Machine-learning estimates, not calculations

| Formula | Space group | System | Functional | Result |
|---|---|---|---|---|
| monoclinic HfO2 | - | Sc_Hf-Si_Hf complex | estimated HSE06 | binding energy for Sc_Hf(-1) + Si_Hf(-2) → Sc_Hf–Si_Hf(-3) -0.19 eV |
| Al2O3 | R-3c | interstitial Pt atom, q = +4, corundum | ML-estimated HSE06 | migration barrier 4.31 eV |